Estimates from a network trained on simulations for possibly hypothetical materials

## orthorhombic TaP<sub>2</sub>Pd<sub>22</sub>Rh<sub>2</sub> in C222<sub>1</sub>, #20
ML-r2SCAN results
predicted bandgap: 0.0 eV

## Cd4S2SeTe in I-42m, thulium atom occupying a cadmium lattice site
ML-r2SCAN+rVV10 with HSE06 band edges results
remark: further charges may be stable; 4f levels left out
transition level ε(0/+1) measured from the VBM: 1.6 eV

## monoclinic ReTe<sub>2</sub>C<sub>2</sub>Br<sub>9</sub>Cl<sub>6</sub> in P2<sub>1</sub>/c, #14
ML-r2SCAN and r2SCAN+rVV10 results
low-frequency dielectric constant: 7

## single-layer HfSe<sub>2</sub> in contact with Ni(100)
ML-r2SCAN+rVV10 results
unrelaxed interfacial cleavage energy: 1.3 J/m^2